Estimated by a model fitted to DFT

Pm-3m Rb3AuO(100) on I-42d SiO2(001) by estimated r2SCAN+rVV10 -> separation work 1.44 J/m²
film of Pt2Si3(0001) (P6_3/mmc) on BaO(100) (Fm-3m) by estimated r2SCAN+rVV10 (remark: this method failed a lab check: work of separation) -> separation work 1.49 J/m²
film of Zr(10-11) (P6_3/mmc) on In(101) (I4/mmm) by estimated r2SCAN+rVV10 -> separation work 2.77 J/m²
Fm-3m HfO2(111) on R-3m BaGeF6(11-20) by estimated r2SCAN+rVV10 -> separation work 0.67 J/m²
Ir(001) deposited on Mo-ended SrMoO3(001) by estimated r2SCAN+rVV10 (remark: this method has passed no lab check, and failed one on pairs that react) -> ideal work of separation (W_sep) 3.17 J/m²
P42/nmc Nb4O5(100) on P6/mmm YB2(10-11) by estimated r2SCAN+rVV10 -> separation work 3.72 J/m²
film of Ni3S2(10-11) (R32) on Ni3Se2(01-12) (R32) by estimated r2SCAN+rVV10 -> separation work 0.9 J/m²
film of Ta2N(10-10) (P-31m) on Mo5Si3(101) (I4/mcm) by estimated r2SCAN+rVV10 -> separation work 4.91 J/m²
film of Co(110) (Fm-3m) on RbH(100) (Fm-3m) by estimated r2SCAN+rVV10 (remark: this method failed a lab check: work of separation) -> separation work 0.96 J/m²
R-3m Al4C3(0001) on Pm-3m PbTiO3(100) by estimated r2SCAN+rVV10 -> separation work 1.62 J/m²
film of HfIr3(100) (Pm-3m) on PtGe2(110) (Pnnm) by estimated r2SCAN+rVV10 -> separation work 3.99 J/m²
film of YPtSb(110) (F-43m) on Li2Te(110) (Fm-3m) by estimated r2SCAN+rVV10 -> separation work 1.03 J/m²
Fm-3m Rh(100) on Fm-3m TiC(100) by estimated r2SCAN+rVV10 -> separation work 3.66 J/m²
film of TiTc(110) (Pm-3m) on La2BiO2(101) (I4/mmm) by estimated r2SCAN+rVV10 -> separation work 2.01 J/m²
film of Cu2ZnGeSe4(101) (I-42m) on CsCl(110) (Pm-3m) by estimated r2SCAN+rVV10 -> separation work 0.27 J/m²
Fd-3m LuIr2(100) on R-3m Bi2GeTe4(0001) by estimated r2SCAN+rVV10 (remark: this method failed a lab check: work of separation) -> separation work 2.01 J/m²
film of Mg(10-11) (P6_3/mmc) on TiSe2(0001) (P-3m1) by estimated r2SCAN+rVV10 -> separation work 1.22 J/m²
Fm-3m Co2FeAl(100) on Im-3m W(110) by estimated r2SCAN+rVV10 -> separation work 5.18 J/m²
film of RbHoS2(0001) (R-3m) on SrSb2O6(10-11) (P-31m) by estimated r2SCAN+rVV10 -> separation work 0.34 J/m²
film of TiIr3(110) (Pm-3m) on MgCu2(110) (Fd-3m) by estimated r2SCAN+rVV10 -> separation work 4.56 J/m²
film of Hf3Te2(001) (I4/mmm) on Re(0001) (P6_3/mmc) by estimated r2SCAN+rVV10 -> separation work 1.41 J/m²
Li(110) deposited on TaC(110) by estimated r2SCAN+rVV10 (remark: this method has passed no lab check, and failed one on pairs that react) -> ideal work of separation (W_sep) 2.88 J/m²
Fm-3m Pb(100) on P-43m Cu3TaSe4(100) by estimated r2SCAN+rVV10 (remark: this method failed a lab check: work of separation) -> separation work 0.74 J/m²
TiAl(101) on PbO(001) (litharge structure) by estimated r2SCAN+rVV10 (remark: this method failed a lab check: a work of adhesion's change between two substrates) -> ideal work of separation (W_sep) 0.59 J/m²
I4/mcm TiSb2(110) on R-3m MoB2(10-11) by estimated r2SCAN+rVV10 -> separation work 3.04 J/m²
Ir(111) deposited on W2C(101) by estimated r2SCAN+rVV10 (remark: this method has passed no lab check, and failed one on pairs that react) -> ideal work of separation (W_sep) 4.71 J/m²
film of Bi(0001) (R-3m) on SrBi2Ta2O9(100) (Cmc2_1) by estimated r2SCAN+rVV10 (remark: this method failed a lab check: work of separation) -> separation work 0.42 J/m²
P42/n Nb3Si(100) on Fm-3m HfC(100) by estimated r2SCAN+rVV10 -> separation work 2.84 J/m²
film of Ni2In3(01-11) (P-3m1) on Sc3InN(100) (Pm-3m) by estimated r2SCAN+rVV10 -> separation work 2.71 J/m²
film of RuSi(100) (P2_13) on Mg2Si(110) (Fm-3m) by estimated r2SCAN+rVV10 -> separation work 2.45 J/m²
film of HfSi2(010) (Cmcm) on AlN(11-20) (P6_3mc) by estimated r2SCAN+rVV10 (remark: this method failed a lab check: work of separation) -> separation work 3.46 J/m²
film of LaPb3(110) (Pm-3m) on CoPt(001) (P4/mmm) by estimated r2SCAN+rVV10 -> separation work 2.64 J/m²